Mo(110) on Ti-ended Ti2AlC(0001) (211 MAX structure) was studied in ML-r²SCAN+rVV10 (remark: this method failed a lab check), where its separation work equals 5.19 J/m^2.
amorphous As36Ge4S6Te54 was studied in an ML model of a learned potential, where its specific mass equals 5.19 g/cc.
Within ML-r²SCAN+rVV10 with HSE06 band edges, the Rh(111)–monolayer ZrNCl interface (remark: this method failed a lab check) is found to have an electron Schottky barrier of 0.25 eV.
Zr3Ti4Pb3O20 (space group P21) was studied in ML-r²SCAN, where its G equals 67 GPa.
the Ti(11-20)–monolayer InSe interface was studied in ML-r²SCAN+rVV10, where its rigid work of separation equals 5.72 J/m^2.
Within ML-r²SCAN, MgMo6N8 (space group P4/mmm, tetragonal) is found to have a formation energy of -0.50 eV atom⁻¹.
Within ML-r²SCAN+rVV10 with HSE06 band edges, WSe2(0001) covered by Pa(110) (remark: this method failed a lab check) is found to have an electron Schottky barrier of 0.46 eV.
Within ML-r²SCANh, Sr4Mg6Zr5O20 (space group Fddd) is found to have a static εr of 18.5.
Cmcm NbB(010) on P213 RuGe(100) was studied in ML-r²SCAN+rVV10 with HSE06 band edges (remark: this method failed a lab check), where its electron Schottky barrier equals 0.31 eV.
amorphous Al0.68P0.15Si0.12B0.05O1.71 was studied in ML-r²SCAN (remark: a learned potential made the glass), where its static k value equals 6.46.
amorphous As9Ga16S75 was studied in an ML model of a learned potential, where its specific mass equals 2.65 g/cc.
R-3c MgCO3(10-14) on Fm-3m KF(100) was studied in ML-r²SCAN+rVV10 (remark: this method failed a lab check), where its ideal work of separation (W_sep) equals 0.41 J/m^2.
the AgInS2(101)/ZnO(10-10) interface was studied in ML-r²SCAN+rVV10 (remark: this method failed a lab check), where its ideal work of separation (W_sep) equals 1.00 J/m^2.
Within ML-r²SCAN, the (211) face of radium oxide (space group Pm-3m, cubic) is found to have an IP of 2.88 eV.
Within ML-r²SCAN with HSE06 band edges, Ru vacancy in RuSi3 (space group P1) (remark: further charges may be stable) is found to have an ε(-/0) − Ev of 0.42 eV.
Within ML-r²SCAN and HSE06, yttrium oxyorthogermanate (space group C2/c, monoclinic) is found to have a static εr of 10.9.
SnO(001) covered by Ca(111) was studied in ML-r²SCAN+rVV10 with HSE06 band edges (remark: this method failed a lab check), where its electron Schottky barrier equals -0.24 eV.
Within ML-r²SCAN+U, the (110) face of MgSn2O5 (space group Cmcm, orthorhombic) (from the bulk band edges) is found to have an IP of 7.05 eV.
The (110) face of YFe4Ge2 (space group Pnnm, orthorhombic) was studied in an ML model of the study of adsorption in HSE06+D4 (starting from r²SCAN's structures), where its Cl adsorption energy (HSE06+D4) equals -2.50 eV.
MgY on InGaAs2(001) was studied in ML-r²SCAN, where its interface energy per unit area equals -2.10 J/m^2.
the Mo2C(111)/cubic NbN(100) interface was studied in ML-r²SCAN+rVV10 (remark: this method failed a lab check), where its ideal work of separation (W_sep) equals 3.37 J/m^2.
Within ML-r²SCAN+rVV10, a-SiO2–Al2O3–La2O3 (91.9 mol% SiO2, 4.9 mol% Al2O3, 3.2 mol% La2O3) (remark: a learned potential made the glass) is found to have a gravimetric density of 2.53 g/cc.
Within ML-r²SCAN, a neutral missing Ca atom in ordered Ca0.5Ba0.5F2 (space group I4/mcm, tetragonal) (under calcium-rich conditions) is found to have an E_f of 13.86 eV.
The (0001) face of calcium disilicide (space group R-3m, rhombohedral) was studied in ML-r²SCAN+rVV10, where its workfunction equals 2.76 eV.
Within ML-HSE06 + SOC, the AlAs0.75P0.25/AlAs0.9375P0.0625 interface, (001) orientation, at the in-plane lattice constant of GaAs (remark: this method failed a lab check) is found to have an Ev(first layer) - Ev(second layer) of -0.06 eV.
a Cu3Au(111) coating on NaCl(110) was studied in ML-r²SCAN+rVV10 (remark: this method failed a lab check), where its separation work equals 0.51 J/m^2.
Within ML-HSE06, InAg2Sn2PdI11F4 (space group P1, triclinic) is found to have an optical dielectric constant of 4.31.
Within ML-HSE06, Ca2Cd2(CN2)N2 (space group R-3m, rhombohedral) (remark: without LO-TO splitting) is found to have a highest phonon wavenumber at q = 0 (without LO–TO splitting) of 2278 cm^-1.
Within ML-r²SCAN+U+rVV10, Co(H2PO4)2 (space group C2/c, monoclinic) is found to have a predicted electronic band gap of 3.92 eV.
Within ML-HSE06, Li2Ca3Au15S15 (space group R-3, rhombohedral) is found to have a predicted electronic band gap of 0.00 eV.
Within ML-r²SCAN, ordered ScMg0.8Zn0.2 (space group P6_3mc, hexagonal) is found to have a predicted electronic band gap of 0.00 eV.
a Sr(111) coating on Nb2O5(111) was studied in ML-r²SCAN+rVV10 with HSE06 band edges, where its electron Schottky barrier equals 0.25 eV.